Crystal; Functional; Remark; Density [g/cm³]
amorphous Hf0.69Zr0.14Si0.11Al0.06Ox; ML-r²SCAN+rVV10; a learned potential made the glass; 7.9
amorphous BZrHfOx (B:Zr:Hf = 82:11:7); ML-r²SCAN+rVV10; a learned potential made the glass; 2.9
amorphous Sb29Ga71; ML-r²SCAN+rVV10; a learned potential made the glass; 5.8
amorphous Si-Y-Ca-O-N (cation ratio Si:Y:Ca = 65:18:17, N/(N+O) = 0.17); ML-r²SCAN+rVV10; a learned potential made the glass; 3.2
amorphous Zr0.68Al0.21Si0.06Hf0.05Ox; ML-r²SCAN+rVV10; a learned potential made the glass; 5.2
amorphous Mg-Sr-B-O-N (cation ratio Mg:Sr:B = 55:34:11, N/(N+O) = 0.22); ML-r²SCAN+rVV10; a learned potential made the glass; 3.5
amorphous Ta–Te–Se (42 at.% Ta, 37 at.% Te and 21 at.% Se); ML-r²SCAN+rVV10; a learned potential made the glass; 8.9
amorphous In12Ge9Ga79; ML-r²SCAN+rVV10; a learned potential made the glass; 5.9